Properties predicted by machine learning for known or invented materials (not first-principles results).

We ran ML-r2SCAN meta-GGA on Ba5TiAu2 (space group I4/mcm) and found that its largest principal value of ωp is 1.59 eV.